{"formula": "amorphous Ge7Se82Te11", "xc": "ML-r²SCAN", "remark": "a learned potential made the glass", "static dielectric constant": 10.7}
{"formula": "a-As28Sb32S40 (at.%)", "xc": "ML-r²SCAN+D3", "remark": "a learned potential made the glass", "estimated gap without tail states [eV]": 1.47}
{"formula": "YNbIr2Sb2", "sg": "Pmn21", "case": "neutral Ir vacancy, Ir-rich", "xc": "ML-r²SCAN", "formation energy [eV]": 2.74}
{"formula": "Sr2HfSnO6", "sg": "Fm-3m", "xc": "ML-r²SCAN", "electronic permittivity": 3.88}